Estimates, from a fitted model

Columns: ML-estimated fundamental band gap [electron volts]; ML-estimated thermal conductivity k [W/mK]
Sr₂SnC₂ 0.95, 6.3
Er₂C₂O₇ 6.40, 2.35
KGaSe₁.₆S₀.₄ 2.68, 1.24
ZnIn₁.₉₉Cr₀.₀₁Se₄ 1.81, 2.73
Zn₃WO₆ 3.44, 2.59
BiCr₀.₉₆As₀.₀₄O₃ 1.61, 1.88
BaLu₂MnO₅ (I4/mcm) 2.73, 1.89
BaZn₂Sb₄ 0.27, 1.95
KGdSe2 3.10, 2.30
TiS₀.₆W₀.₄O₄ (Pnma) 3.01, 2.03
B7Al 1.62, 65
Na0.6Li0.4F 11.49, 7.3
NiS0.1Se0.9 0.17, 5.9
RbPbBr₀.₅Cl₂.₅ 3.07, 0.373
BaMg₂N₂ (P3̄m1) 2.32, 4.77
Ce₈P₂S₁₅ 2.19, 1.19